1. Ti4Y3O12F (R3, rhombohedral): ML-HSE06 magnetic moment 0.000 μB per atom
2. Fe21Pt3Rh56 (C2/m): ML-r2SCAN universal elastic anisotropy (AU) 0.49